Estimated by a model fitted to DFT

Task: estimate the ML-DFT (r2SCAN) result for diffusion of Si-site F via Si vacancies in 3C-SiC (singly positive).
Answer: migration barrier 6.08 eV